Surrogate-model predictions

monoclinic hafnium dioxide, defect pair of a substitutional P impurity at the Hf site and a substitutional F impurity at the O site by ML-predicted HSE06 hybrid DFT (remark: shallow levels aren't counted) => (2+/0) thermodynamic transition level below the conduction band edge 1.82 eV
gallium(III) nitride (GaN), Se–vacancy pair moving on the N sublattice, q = +2 by ML-estimated HSE06 hybrid DFT => migration barrier 4.3 eV
tungsten(IV) selenide (WSe₂) (#194), diffusion of interstitial Mo, bulk 2H, q = 0 by ML-r2SCAN meta-GGA => migration barrier 1.45 eV
anatase TiO2 (I41/amd), Cu on Ti's site next to Mn on Ti's site by estimated HSE06 hybrid DFT => binding energy (positive = bound) for neutral pair from neutral constituents 0.71 eV
indium(III) phosphide (InP), defect pair of a substitutional Sr impurity at the In site and a substitutional O impurity at the P site by ML-estimated HSE06 hybrid DFT => binding energy (positive = bound) for (O_P-Sr_In)⁰ from O_P⁺ + Sr_In⁻ 1.35 eV
HfZrO4 (Pc), Ti on Hf's site next to interstitial Fe, an ordered alloy by ML-predicted HSE06 hybrid DFT (remark: shallow levels aren't counted) => (0/-) thermodynamic transition level above the valence band edge 3.99 eV
gallium(III) phosphide (GaP), defect pair of Cu in an interstitial position and a substitutional Ba impurity at the Ga site by ML-predicted HSE06 hybrid DFT => binding energy (positive = bound) for (Ba_Ga-Cuᵢ)⁰ from Ba_Ga⁻ + Cuᵢ⁺ 0.71 eV
wurtzite ZnO (P63mc), S on O's site next to Sc on Zn's site by ML-HSE06 hybrid DFT => binding energy (positive = bound) for (S_O-Sc_Zn)⁺ from S_O⁰ + Sc_Zn⁺ -0.22 eV
GaSb (F-43m), Ba migration by the vacancy mechanism, zinc-blende, on Ga's site, paired with a vacancy of Ga, charge -4 by ML-estimated HSE06 hybrid DFT => migration barrier 2.35 eV
beta-gallia (#12), defect pair of a substitutional La impurity at the Ga site and a substitutional C impurity at the O site by estimated HSE06 hybrid DFT (remark: shallow levels aren't counted) => (4+/3+) thermodynamic transition level above the valence band edge 2.05 eV
magnesia (MgO), defect pair of a substitutional S impurity at the O site and a substitutional Li impurity at the Mg site by ML-predicted HSE06 hybrid DFT (remark: shallow levels aren't counted) => (5+/3+) thermodynamic transition level above the valence band edge 0.25 eV
alpha-aluminium oxide, defect pair of a substitutional Fe impurity at the Al site and a substitutional Ca impurity at the Al site by surrogate HSE06 hybrid DFT => binding energy (positive = bound) for (Ca_Al-Fe_Al)⁺ from Ca_Al⁰ + Fe_Al⁺ 0.87 eV